Rough figures, taken from calculations and perturbed at random.

If approximate r2SCAN+rVV10 with HSE06 band edges is used for Pbam Ru5Si3(110) on Fd-3m Ge(110) (remark: this method failed a lab check: a barrier's change between two metals on one substrate), the resulting n-type barrier height is 0.6 eV.
Applied to Si diffusing interstitially in ordered zinc-blende GaInAs₂ (2+ charge state), approximate r2SCAN meta-GGA gives the migration barrier ΔE_m in all three dimensions (upper limit) as about 1.31 eV.
Turning to the Ge/Si(110) heterostructure with an interfacial Ge or Si atom replaced by Sb (1.59×10¹⁴ per cm²), the approximate r2SCAN meta-GGA interfacial segregation energy (Si bulk reference) amounts to about 0.0 eV.
The short answer is that the approximate HSE06 hybrid DFT E(1−/1+) - E_VBM for Al on La's site next to interstitial H in hexagonal La2O3 (P-3m1) is about 3.16 eV.
For the complex binding energy ((F_O–V_Ti)³⁻ from F_O¹⁺ + V_Ti⁴⁻, positive = bound) for the V_Ti-F_O associate in rutile (titania) (remark: sensitive to the host's soft mode; F_O–v_Ti can rearrange into a lower defect), the approximate HSE06 hybrid DFT value is -0.2 eV.
Here the metastable E(0/1+) - E_VBM for the Fᵢ-Sn_Si associate in silicon-I is given by approximate HSE06 hybrid DFT as about 0.82 eV.
Within approximate r2SCAN+rVV10 with HSE06 band edges, the conduction band lineup (Bi₂Te₂Se measured from MgPSe₃) for a Bi₂Te₂Se/MgPSe₃ van der Waals heterostructure comes to about -0.9 eV.
For the interfacial segregation energy (Si bulk reference) of In in place of Ge or Si at the interface of Si0.5Ge0.5 on Si(001) (1.69×10¹⁴ per cm²) (remark: the alloy is an ordered stand-in), approximate HSE06 hybrid DFT yields about -0.29 eV.
Note on a Σ7(123) grain boundary in Rh with O in hole 2: average segregation energy per defect with approximate r2SCAN (Ansatz, on a learned potential's structure, coarse mesh) is -0.26 eV.
When the Zn_Si-Sn_Si associate in diamond cubic silicon is treated with approximate HSE06 hybrid DFT, the complex binding energy (neutral defects, positive = bound) is 0.5 eV.
If approximate HSE06 hybrid DFT is used for the Ti_Hf-Si_Hf associate in hafnon (hafnium orthosilicate), the resulting complex binding energy ((Si_Hf–Ti_Hf)⁰ from Si_Hf⁰ + Ti_Hf⁰, positive = bound) is about 0.47 eV.
Going by approximate r2SCAN+rVV10 with HSE06 band edges, the n-type barrier height for iridium(001) deposited on matlockite-type bismuth oxychloride (001) should be 0.33 eV.
